# Predictions of a model fitted to DFT for known or invented materials (not calculations)

[ML-r2SCAN+rVV10 with HSE06 band edges] cubic TmAu (110)/orthorhombic perovskite YScO3 (001) Schottky contact (remark: this method failed a lab check; 4f levels left out): Φ_Bn = 2.3 eV
[ML-r2SCAN+rVV10 with HSE06 band edges] P63/mmc Os(0001) on Pnma CaSc2O4(100) (remark: this method failed a lab check): Φ_Bn = 2.6 eV